- SiTi2Mg2N5 in C2/m: ML-PBEsol enthalpy of formation -1.39 eV atom⁻¹
- SrCuSbS3 in P21/m: ML-r²SCAN ε_s 52.3